ML estimates for materials that may not exist (not calculations).

We ran ML-r²SCAN and r²SCAN+rVV10 on K₂CaZnSb₂ (space group Pmc2₁, No. 26) and found that its ε(0) is 14.